Moreover, Os0.94Mn0.06 has an ML-estimated elastic constant c44 of 282 gigapascals.